Crystal  Symmetry  Functional  C33 [GPa]
PdZnAu<sub>2</sub>Sr  I-4m2  ML-r²SCAN  116
Mo<sub>4</sub>GaSe<sub>8</sub>  R3m  ML-r²SCAN  149
RuSn<sub>2</sub>Al<sub>16</sub>Be<sub>4</sub>  I4/m  ML-r²SCAN  156
Co7Ga12  P-1  ML-r²SCAN  244
Gd2GeMoS2O4  Cm  ML-r2SCAN+U  151
ZnMoMnAg  P4mm  ML-r²SCAN  154
Sc<sub>6</sub>TeSe<sub>2</sub>  P2<sub>1</sub>/c  ML-r²SCAN  115
Ti<sub>6</sub>Be<sub>7</sub>BaO<sub>24</sub>  P1  ML-r²SCAN  191
Ba<sub>3</sub>SbN  P6<sub>3</sub>/mmc  ML-r2SCAN+rVV10  76
Au<sub>2</sub>InLa<sub>3</sub>  P4/mmm  ML-r²SCAN  83
Ir<sub>2</sub>NiY<sub>4</sub>  R-3m  ML-r²SCAN  137
ScAlSn4GeRh4  Ima2  ML-r²SCAN  209
VCrSc<sub>2</sub>O<sub>6</sub>  R3  ML-r2SCAN+U  277
BiCuN3  Pnma  ML-r²SCAN  96
Be<sub>3</sub>Fe<sub>2</sub>Ta  P6/mmm  ML-r²SCAN  311
TaSe<sub>4</sub>  P4/ncc  ML-r2SCAN+rVV10  146
IrRh<sub>3</sub>Ge<sub>4</sub>  Pm  ML-r²SCAN  254
RhNb<sub>4</sub>Ta<sub>5</sub>  C2/m  ML-r²SCAN  284
C<sub>4</sub>H<sub>14</sub>O<sub>8</sub>V<sub>2</sub>Zn  C2/c  ML-r2SCAN+rVV10  39
Co<sub>3</sub>Y<sub>4</sub>  P2<sub>1</sub>/c  ML-r²SCAN  90
YMn2BiSb4S15  P-1  ML-r2SCAN+rVV10  55
CaBi2F8  C2/c  ML-r²SCAN  100
In<sub>2</sub>Au<sub>5</sub>Pd<sub>5</sub>  C2/m  ML-r²SCAN  200
IrRhMg<sub>4</sub>Ba<sub>2</sub>  Amm2  ML-r²SCAN  54